## BiInS2 (P-3m1)
ML-r2SCAN results
theoretical density: 6.1 g/cm3

## Sc3Ti3NbAg8 (R-3m)
ML-r2SCAN results
theoretical density: 7.4 g/cm3

## GdHoNiSn2Ru (#156)
ML-r2SCAN results
theoretical density: 9 g/cm3

## La3Pd2Au3 (#189)
ML-r2SCAN results
theoretical density: 10 g/cm3

## MgBeZnBi2Te6 (#164)
ML-HSE06+D3 results
theoretical density: 6.9 g/cm3

## Co2InSi (#119)
ML-r2SCAN results
theoretical density: 8.1 g/cm3

## Ti3Fe2Co45Ge12C (#123)
ML-r2SCAN results
theoretical density: 8.9 g/cm3

## Ti2CoRhBi2 (#6)
ML-r2SCAN results
theoretical density: 10 g/cm3